Machine-learning estimates, not calculations

germanium (Ge), substitutional Te impurity neighboring a substitutional Pt impurity
functional: estimated HSE06 hybrid DFT
binding energy for Pt$_\text{Ge}$[2−] + Te$_\text{Ge}$[2+] → (Pt$_\text{Ge}$–Te$_\text{Ge}$)[0] (> 0 is attractive): 1.47 eV

4H-silicon carbide (P6$_3$mc, no. 186), substitutional Au on the Si site neighboring substitutional Al on the C site
functional: ML-HSE06 hybrid DFT
binding energy for Al$_\text{C}$[0] + Au$_\text{Si}$[0] → (Al$_\text{C}$–Au$_\text{Si}$)[0] (> 0 is attractive): 2.41 eV

CuAu-I ordered InGaAs2 (P-4m2), Al on Ga's site next to F on As's site, an ordered alloy
functional: ML-estimated HSE06 hybrid DFT
binding energy for neutral pair from neutral constituents (> 0 is attractive): 0.53 eV

rhombohedral LaAlO3 (R-3c), Ca on Al's site next to S on O's site
functional: surrogate HSE06 hybrid DFT
binding energy for neutral pair from neutral constituents (> 0 is attractive): 1.03 eV

indium phosphide (InP), substitutional Mg on the In site neighboring substitutional As on the In site
functional: surrogate HSE06 hybrid DFT
binding energy for As$_\text{In}$[0] + Mg$_\text{In}$[1−] → (As$_\text{In}$–Mg$_\text{In}$)[1−] (> 0 is attractive): 0.12 eV

C (Fd-3m), B on C's site next to interstitial F
functional: estimated HSE06 hybrid DFT
binding energy for Fermi level at the conduction band minimum (> 0 is attractive): -1.4 eV

hafnium oxide (HfO$_2$) (Pca2$_1$, no. 29), substitutional Nb on the Hf site neighboring substitutional La on the Hf site
functional: surrogate HSE06 hybrid DFT
binding energy for Fermi level at the host's own trapped hole's level (> 0 is attractive): 0 eV

zinc oxide (ZnO), substitutional Sn on the Zn site neighboring substitutional Ga on the O site
functional: surrogate HSE06 hybrid DFT
binding energy for neutral pair from neutral constituents (> 0 is attractive): 3.16 eV

aluminum nitride (AlN), substitutional In on the Al site neighboring substitutional Ga on the Al site
functional: ML-estimated HSE06 hybrid DFT
binding energy for neutral pair from neutral constituents (> 0 is attractive): -0.01 eV

cubic ceria, interstitial H atom neighboring substitutional Zr on the Ce site
functional: estimated HSE06 hybrid DFT
binding energy for Zr$_\text{Ce}$[0] + H$_\text{i}$[1+] → (Zr$_\text{Ce}$–H$_\text{i}$)[1+] (> 0 is attractive): 0.41 eV

monoclinic zirconia, interstitial Na atom neighboring an interstitial Fe atom
functional: ML-predicted HSE06 hybrid DFT
binding energy for Fe$_\text{i}$[2+] + Na$_\text{i}$[1+] → (Fe$_\text{i}$–Na$_\text{i}$)[3+] (> 0 is attractive): -0.16 eV

cuprous oxide (Cu$_2$O) (Pn-3m, no. 224), interstitial H atom neighboring substitutional Al on the Cu site
functional: ML-HSE06 hybrid DFT
binding energy for Fermi level in the middle of the gap (> 0 is attractive): 0.82 eV

wurtzite beryllium oxide (P6$_3$mc, no. 186), interstitial Cr atom neighboring substitutional C on the O site
functional: surrogate HSE06 hybrid DFT
binding energy for neutral pair from neutral constituents (> 0 is attractive): 5.98 eV

gallium nitride (GaN), nitrogen divacancy
functional: estimated HSE06 hybrid DFT
binding energy for Fermi level at the valence band maximum (> 0 is attractive): -1.73 eV

quartz (silica) (P3$_2$21, no. 154), interstitial Cu atom neighboring substitutional F on the O site
functional: ML-estimated HSE06 hybrid DFT
binding energy for F$_\text{O}$[1+] + Cu$_\text{i}$[1+] → (F$_\text{O}$–Cu$_\text{i}$)[2+] (> 0 is attractive): -1.06 eV

theta-alumina, interstitial F atom neighboring substitutional Ca on the Al site
functional: surrogate HSE06 hybrid DFT
binding energy for Ca$_\text{Al}$[0] + F$_\text{i}$[0] → (Ca$_\text{Al}$–F$_\text{i}$)[0] (> 0 is attractive): 1.34 eV

gallium phosphide (GaP), substitutional Zn on the Ga site neighboring substitutional Se on the P site
functional: ML-estimated HSE06 hybrid DFT
binding energy for Se$_\text{P}$[1+] + Zn$_\text{Ga}$[1−] → (Se$_\text{P}$–Zn$_\text{Ga}$)[0] (> 0 is attractive): 0.59 eV

cubic boron arsenide (F-43m, no. 216), interstitial Li atom neighboring substitutional Ti on the B site
functional: ML-predicted HSE06 hybrid DFT
binding energy for Ti$_\text{B}$[0] + Li$_\text{i}$[1+] + e⁻ → (Ti$_\text{B}$–Li$_\text{i}$)[0] (> 0 is attractive): 0.52 eV

gallium arsenide (GaAs), substitutional P on the As site neighboring a Ga-on-As antisite
functional: ML-predicted HSE06 hybrid DFT
binding energy for Ga$_\text{As}$[1−] + P$_\text{As}$[0] → (Ga$_\text{As}$–P$_\text{As}$)[1−] (> 0 is attractive): 0.13 eV

2H-tungsten disulfide (P6$_3$/mmc, no. 194), substitutional N on the S site neighboring substitutional As on the W site
functional: ML-estimated HSE06 hybrid DFT
binding energy for As$_\text{W}$[1−] + N$_\text{S}$[0] → (As$_\text{W}$–N$_\text{S}$)[1−] (> 0 is attractive): 0.06 eV

ZnTe (F-43m), B on Zn's site next to Na on Zn's site
functional: ML-HSE06 hybrid DFT
binding energy for B$_\text{Zn}$[1+] + Na$_\text{Zn}$[1−] → (B$_\text{Zn}$–Na$_\text{Zn}$)[0] (> 0 is attractive): 0.58 eV

ZrSiO4 (I41/amd), Li on Zr's site next to a vacancy of Zr
functional: ML-estimated HSE06 hybrid DFT
binding energy for Li$_\text{Zr}$[3−] + Va$_\text{Zr}$[2−] → (Li$_\text{Zr}$–Va$_\text{Zr}$)[5−] (> 0 is attractive): -0.95 eV

monoclinic gallium oxide, substitutional Mo on the Ga site neighboring substitutional I on the O site
functional: estimated HSE06 hybrid DFT
binding energy for I$_\text{O}$[2+] + Mo$_\text{Ga}$[3+] → (I$_\text{O}$–Mo$_\text{Ga}$)[5+] (> 0 is attractive): -1.71 eV

zinc selenide (ZnSe), vacant Se site neighboring substitutional Ga on the Zn site
functional: estimated HSE06 hybrid DFT
binding energy for Fermi level at the conduction band minimum (> 0 is attractive): 1.36 eV